Estimated by a model fitted to DFT

According to ML-predicted HSE06, the N_O-Na_i complex in InGaZnO4 (P2/m) (an ordered alloy) (remark: shallow levels aren't counted) has a location of ε(+6/+5) above the valence band edge of 0.06 eV.

According to ML-HSE06, Ga on Al's site next to P on Al's site in θ-Al2O3 (remark: shallow levels aren't counted) has a transition level above valence band (0/-2) of 5.78 eV.

According to surrogate HSE06, a Cr atom at an interstitial site paired with a Mn atom at an interstitial site in bixbyite Sc2O3 (remark: shallow levels aren't counted) has a +5/+4 ionization level above the VBM of 1.46 eV.

According to ML-HSE06, an extra, interstitial chlorine atom paired with a lithium atom at an interstitial site in cubic Y2O3 (remark: shallow levels aren't counted) has a transition level above valence band (+3/+2) of 0.07 eV.

According to surrogate HSE06, the nearest-neighbour pair of one Fe atom in an interstitial position and Li on the Hf sublattice in monoclinic HfO2 (remark: shallow levels aren't counted) has a -1/-2 level, VBM-referenced of 3.41 eV.

According to ML-HSE06, the 1NN complex of Si at a site normally held by O with one Lu atom in place of a host Zn atom in wurtzite ZnO (remark: shallow levels aren't counted) has a ε(+3/+2) above the valence band maximum of 0.49 eV.

According to ML-HSE06, a Be atom at an interstitial site next to a K atom at an interstitial site in low quartz (SiO2) (remark: shallow levels aren't counted) has a location of ε(+1/-1) above the valence band edge of 6.71 eV.

According to surrogate HSE06, B on Al's site next to a vacancy of Al in B3 AlAs (remark: shallow levels aren't counted) has a transition level above valence band (-2/-3) of 1.48 eV.